crystal	space group	method	ΔE_f [eV/atom]
HoGeAl	Pnma	ML-PBEsol	-0.7
La3SBr7	P3m1	ML-r2SCAN+rVV10	-2.3